Estimated by a model fitted to DFT

Formula & Method & Remark & Work of separation [J/m²] \\
\hline
Fd-3m YRh2(110) on Fm-3m Cs2PtCl6(100) & surrogate r2SCAN+rVV10 & this method failed a lab check: work of separation & 0.6 \\
TbZn (100)/ThTe (100) interface & surrogate r2SCAN+rVV10 & - & 2.5 \\
DyH2 (111)/K3P (0001) interface & surrogate r2SCAN+rVV10 & this method failed a lab check: work of separation & 0.4 \\
ZrTe3 (001)/Cd (0001) interface & surrogate r2SCAN+rVV10 & - & 0.6 \\